{"compound": "amorphous Si76Sr20Ge4 oxide", "method": "ML-r2SCAN+rVV10", "remark": "a learned potential made the glass", "density [g/cm³]": 2.83}
{"compound": "Zr8O2N", "space_group": "P-3m1", "system": "(10-10) surface", "method": "ML-r2SCAN+rVV10", "surface energy [J/m²]": 2.01}
{"compound": "MoHfC2", "space_group": "P63/mmc, No. 194", "method": "ML-HSE06", "estimated band gap [eV]": 0.00}
{"compound": "SnAg3La3S8", "space_group": "R-3m, No. 166", "method": "ML-r2SCAN+rVV10", "formation energy [eV per atom]": -1.30}